Predictions of a model fitted to DFT (not first-principles results)

## Sn2Y6SrBaTe5O18 (C2)
ML-DFT-r2SCAN results
mean lattice thermal conductivity with one isotope of each element at 300 K by the Boltzmann equation in r2SCAN: 1.96 W/(m K)